Estimated by a model fitted to DFT

surrogate r²SCAN+rVV10 gives Sr2ZnN2 (110) (I4/mmm) with a Sn (110) (I41/amd) overlayer (remark: this method failed a lab check: work of separation) a work of separation (WoS) of 0.84 J m-2. surrogate r²SCAN+rVV10 gives IrSi (101) (Pnma) with a LaZn (100) (Pm-3m) overlayer a work of separation (WoS) of 3.11 J m-2. surrogate r²SCAN+rVV10 predicts that La2O2S (0001) (P-3m1) with a CrB4 (001) (Pnnm) overlayer (remark: this method failed a lab check: work of separation) has a work of separation (WoS) of 1.72 J m-2. surrogate r²SCAN+rVV10 gives Lu2Ti2O7 (110) (Fd-3m) with a SiO2 (10-11) (P3221) overlayer a work of separation (WoS) of 1.32 J m-2. surrogate r²SCAN+rVV10 gives Pm-3m VIr3(111) on Fm-3m Rh(111) a work of separation (WoS) of 5.75 J m-2. surrogate r²SCAN+rVV10 predicts that PbClF (001) (P4/nmm) with a CoSi (100) (P213) overlayer (remark: this method failed a lab check: work of separation) has a work of separation (WoS) of 0.47 J m-2. surrogate r²SCAN+rVV10 gives P63/mmc MnBi(10-10) on Pm-3m VRh3(110) a work of separation (WoS) of 3.08 J m-2. surrogate r²SCAN+rVV10 gives SrMg (111) (Pm-3m) with a Cu (100) (Fm-3m) overlayer a work of separation (WoS) of 2.11 J m-2.